Formula & Theory & Remark & Result \\
\hline
Si0.3125Ge0.6875/Si0.25Ge0.6875Sn0.0625 on Si0.25Ge0.75(001) & ML-HSE06 + spin-orbit coupling & this method failed a lab check & valence band offset of Si$_{0.3125}$Ge$_{0.6875}$ with respect to Si$_{0.25}$Ge$_{0.6875}$Sn$_{0.0625}$ -0.2 eV \\
GaAs$_{1-x}$Sb$_x$ (x = 0.0625)/In$_{0.1875}$Al$_{0.625}$Ga$_{0.1875}$P on Si$_{0.78125}$Ge$_{0.21875}$(001) & ML-HSE06 + spin-orbit coupling & this method failed a lab check & valence band offset of GaAs$_{0.9375}$Sb$_{0.0625}$ with respect to In$_{0.1875}$Al$_{0.625}$Ga$_{0.1875}$P 1.1 eV \\
AlAs$_{1-x}$Sb$_x$ (x = 0.125)/In$_{0.0625}$Al$_{0.1875}$Ga$_{0.75}$As$_{0.375}$P$_{0.0625}$Sb$_{0.5625}$ on InP(110) & ML-HSE06 + spin-orbit coupling & this method failed a lab check & valence band offset of AlAs$_{0.875}$Sb$_{0.125}$ with respect to In$_{0.0625}$Al$_{0.1875}$Ga$_{0.75}$As$_{0.375}$P$_{0.0625}$Sb$_{0.5625}$ -0.7 eV \\
Al$_x$Ga$_{1-x}$As (x = 0.8125)/Al$_{0.5}$Ga$_{0.5}$As$_{0.75}$P$_{0.25}$ on GaAs(110) & ML-HSE06 + spin-orbit coupling & this method failed a lab check & valence band offset of Al$_{0.8125}$Ga$_{0.1875}$As with respect to Al$_{0.5}$Ga$_{0.5}$As$_{0.75}$P$_{0.25}$ -0.1 eV \\
In$_x$Ga$_{1-x}$As (x = 0.0625)/Al$_{0.3125}$Ga$_{0.6875}$As$_{0.5625}$Sb$_{0.4375}$ on GaAs$_{0.5625}$P$_{0.4375}$(110) & ML-HSE06 + spin-orbit coupling & this method failed a lab check & valence band offset of In$_{0.0625}$Ga$_{0.9375}$As with respect to Al$_{0.3125}$Ga$_{0.6875}$As$_{0.5625}$Sb$_{0.4375}$ -0.5 eV \\
Zn$_x$Cd$_{1-x}$Se (x = 0.3125)/In$_x$Al$_{1-x}$As (x = 0.4375) on InP(001) & ML-HSE06 + spin-orbit coupling & this method failed a lab check & valence band offset of Zn$_{0.3125}$Cd$_{0.6875}$Se with respect to In$_{0.4375}$Al$_{0.5625}$As -0.5 eV \\
GaAs$_{1-x}$Sb$_x$ (x = 0.125)/Cd$_x$Mg$_{1-x}$S (x = 0.125) on GaAs(001) & ML-HSE06 + spin-orbit coupling & this method failed a lab check & valence band offset of GaAs$_{0.875}$Sb$_{0.125}$ with respect to Cd$_{0.125}$Mg$_{0.875}$S 2.5 eV \\
GaSb/In0.75Ga0.25As0.8125P0.1875 on GaSb(001) & ML-HSE06 + spin-orbit coupling & this method failed a lab check & valence band offset of GaSb with respect to In$_{0.75}$Ga$_{0.25}$As$_{0.8125}$P$_{0.1875}$ 0.5 eV \\
Mg0.1875Zn0.8125O/In0.125Al0.6875Ga0.1875N on ZnO(10−10) & ML-HSE06 + spin-orbit coupling & this method failed a lab check & valence band offset of Mg$_{0.1875}$Zn$_{0.8125}$O with respect to In$_{0.125}$Al$_{0.6875}$Ga$_{0.1875}$N 0.2 eV \\
gallium arsenide/In$_{0.1875}$Al$_{0.5625}$Ga$_{0.25}$As on Al$_{0.875}$Ga$_{0.125}$As(001) & ML-HSE06 + spin-orbit coupling & this method failed a lab check & valence band offset of GaAs with respect to In$_{0.1875}$Al$_{0.5625}$Ga$_{0.25}$As 0.3 eV \\
In0.625Ga0.375As0.5625P0.4375/GaAs on AlAs0.875Sb0.125(001) & ML-HSE06 + spin-orbit coupling & this method failed a lab check & valence band offset of In$_{0.625}$Ga$_{0.375}$As$_{0.5625}$P$_{0.4375}$ with respect to GaAs -0.1 eV \\
Si$_{1-x}$Ge$_x$ (x = 0.4375)/germanium on Si$_{0.96875}$Ge$_{0.03125}$(001) & ML-HSE06 + spin-orbit coupling & this method failed a lab check & valence band offset of Si$_{0.5625}$Ge$_{0.4375}$ with respect to Ge -0.6 eV \\
zinc telluride/indium antimonide on GaAs(001) & ML-HSE06 + spin-orbit coupling & this method failed a lab check & valence band offset of ZnTe with respect to InSb -1.1 eV \\
In0.125Al0.125Ga0.75Sb/In0.6875Ga0.3125P0.6875Sb0.3125 on Al0.1875Ga0.8125Sb(110) & ML-HSE06 + spin-orbit coupling & this method failed a lab check & valence band offset of In$_{0.125}$Al$_{0.125}$Ga$_{0.75}$Sb with respect to In$_{0.6875}$Ga$_{0.3125}$P$_{0.6875}$Sb$_{0.3125}$ 0.4 eV \\
InP0.75Sb0.25/InAs on InP(001) & ML-HSE06 + spin-orbit coupling & this method failed a lab check & valence band offset of InP$_{0.75}$Sb$_{0.25}$ with respect to InAs 0.0 eV \\
Hg0.625Cd0.375Se/GaSb on GaSb(001) & ML-HSE06 + spin-orbit coupling & this method failed a lab check & valence band offset of Hg$_{0.625}$Cd$_{0.375}$Se with respect to GaSb -0.8 eV \\
In$_x$Ga$_{1-x}$As (x = 0.8125)/indium arsenide on InP(001) & ML-HSE06 + spin-orbit coupling & this method failed a lab check & valence band offset of In$_{0.8125}$Ga$_{0.1875}$As with respect to InAs -0.1 eV \\
GaAs$_{1-x}$Sb$_x$ (x = 0.375)/gallium arsenide on Zn$_{0.75}$Cd$_{0.25}$Se(001) & ML-HSE06 + spin-orbit coupling & this method failed a lab check & valence band offset of GaAs$_{0.625}$Sb$_{0.375}$ with respect to GaAs 0.4 eV \\
Hg$_{0.375}$Cd$_{0.0625}$Mg$_{0.5625}$S/Si$_{1-x}$Ge$_x$ (x = 0.75) on GaAs(110) & ML-HSE06 + spin-orbit coupling & this method failed a lab check & valence band offset of Hg$_{0.375}$Cd$_{0.0625}$Mg$_{0.5625}$S with respect to Si$_{0.25}$Ge$_{0.75}$ -1.8 eV \\
In$_x$Ga$_{1-x}$As (x = 0.6875)/Hg$_{0.375}$Mg$_{0.625}$S$_{0.4375}$Se$_{0.5625}$ on InP(001) & ML-HSE06 + spin-orbit coupling & this method failed a lab check & valence band offset of In$_{0.6875}$Ga$_{0.3125}$As with respect to Hg$_{0.375}$Mg$_{0.625}$S$_{0.4375}$Se$_{0.5625}$ 1.2 eV \\
CdSe/InAs0.25P0.75 on GaAs0.3125Sb0.6875(001) & ML-HSE06 + spin-orbit coupling & this method failed a lab check & valence band offset of CdSe with respect to InAs$_{0.25}$P$_{0.75}$ -0.4 eV \\
In$_{0.625}$Al$_{0.25}$Ga$_{0.125}$P/In$_{0.4375}$Ga$_{0.5625}$As$_{0.5625}$P$_{0.4375}$ on InP(001) & ML-HSE06 + spin-orbit coupling & this method failed a lab check & valence band offset of In$_{0.625}$Al$_{0.25}$Ga$_{0.125}$P with respect to In$_{0.4375}$Ga$_{0.5625}$As$_{0.5625}$P$_{0.4375}$ -0.4 eV \\
aluminum antimonide/In$_{0.25}$Al$_{0.5625}$Ga$_{0.1875}$As$_{0.5625}$Sb$_{0.4375}$ on GaSb(001) & ML-HSE06 + spin-orbit coupling & this method failed a lab check & valence band offset of AlSb with respect to In$_{0.25}$Al$_{0.5625}$Ga$_{0.1875}$As$_{0.5625}$Sb$_{0.4375}$ 0.0 eV \\
MgS$_{1-x}$Se$_x$ (x = 0.875)/Al$_x$Ga$_{1-x}$As (x = 0.4375) on GaAs(001) & ML-HSE06 + spin-orbit coupling & this method failed a lab check & valence band offset of MgS$_{0.125}$Se$_{0.875}$ with respect to Al$_{0.4375}$Ga$_{0.5625}$As -1.7 eV \\
Al$_{0.75}$Ga$_{0.25}$As$_{0.25}$Sb$_{0.75}$/In$_x$Al$_{1-x}$As (x = 0.5) on GaSb(001) & ML-HSE06 + spin-orbit coupling & this method failed a lab check & valence band offset of Al$_{0.75}$Ga$_{0.25}$As$_{0.25}$Sb$_{0.75}$ with respect to In$_{0.5}$Al$_{0.5}$As 0.3 eV \\
In$_{0.1875}$Al$_{0.0625}$Ga$_{0.75}$Sb/InAs$_{1-x}$Sb$_x$ (x = 0.0625) on GaSb(001) & ML-HSE06 + spin-orbit coupling & this method failed a lab check & valence band offset of In$_{0.1875}$Al$_{0.0625}$Ga$_{0.75}$Sb with respect to InAs$_{0.9375}$Sb$_{0.0625}$ 0.6 eV \\
In0.125Al0.875N/Cd0.125Zn0.875O on ZnO(0001) & ML-HSE06 + spin-orbit coupling & this method failed a lab check & valence band offset of In$_{0.125}$Al$_{0.875}$N with respect to Cd$_{0.125}$Zn$_{0.875}$O -0.5 eV \\
In$_{0.4375}$Al$_{0.5625}$As$_{0.4375}$Sb$_{0.5625}$/Al$_{0.375}$Ga$_{0.625}$As$_{0.875}$P$_{0.125}$ on InP(001) & ML-HSE06 + spin-orbit coupling & this method failed a lab check & valence band offset of In$_{0.4375}$Al$_{0.5625}$As$_{0.4375}$Sb$_{0.5625}$ with respect to Al$_{0.375}$Ga$_{0.625}$As$_{0.875}$P$_{0.125}$ 0.4 eV \\
Al$_x$Ga$_{1-x}$As (x = 0.1875)/Si$_{0.375}$Ge$_{0.5}$Sn$_{0.125}$ on Ge(001) & ML-HSE06 + spin-orbit coupling & this method failed a lab check & valence band offset of Al$_{0.1875}$Ga$_{0.8125}$As with respect to Si$_{0.375}$Ge$_{0.5}$Sn$_{0.125}$ -0.5 eV \\
In0.125Ga0.875As0.5625P0.4375/In0.4375Al0.25Ga0.3125P on In0.25Ga0.75P(110) & ML-HSE06 + spin-orbit coupling & this method failed a lab check & valence band offset of In$_{0.125}$Ga$_{0.875}$As$_{0.5625}$P$_{0.4375}$ with respect to In$_{0.4375}$Al$_{0.25}$Ga$_{0.3125}$P 0.4 eV \\
In$_{0.5625}$Al$_{0.4375}$As$_{0.75}$Sb$_{0.25}$/In$_{0.4375}$Al$_{0.5625}$As$_{0.75}$P$_{0.25}$ on In$_{0.4375}$Ga$_{0.5625}$As(001) & ML-HSE06 + spin-orbit coupling & this method failed a lab check & valence band offset of In$_{0.5625}$Al$_{0.4375}$As$_{0.75}$Sb$_{0.25}$ with respect to In$_{0.4375}$Al$_{0.5625}$As$_{0.75}$P$_{0.25}$ 0.6 eV \\
In0.0625Al0.0625Ga0.875As/In0.75Ga0.25As on AlAs0.75Sb0.25(001) & ML-HSE06 + spin-orbit coupling & this method failed a lab check & valence band offset of In$_{0.0625}$Al$_{0.0625}$Ga$_{0.875}$As with respect to In$_{0.75}$Ga$_{0.25}$As -0.1 eV \\